Predictions of a model fitted to DFT for materials that may not exist:

At the ML-r2SCAN level, NdTeSe2 [Cmcm] shows a bulk modulus of 49.1 GPa.
At the ML-r2SCAN+rVV10 with HSE06 band edges level, a LiC (101) (Immm)/antimony telluride (0001) (R-3m) heterostructure shows a valence band discontinuity ΔEv (positive if higher in LiC) of -1.79 eV.